| compound | symmetry | theory | shear modulus μ [GPa] |
|---|---|---|---|
| MnIn17Ga18As35Se | Pm, #6 | ML-r2SCAN+rVV10 | 34.9 |
| Ce7Ir3 | P6_3mc, #186 | ML-r²SCAN | 18.6 |
| Mn3H4Sb2O8 | P-3 | ML-r2SCAN+U+rVV10 | 16.1 |
| TiAlV3O10 | Pbcm, #57 | ML-r²SCAN | 67 |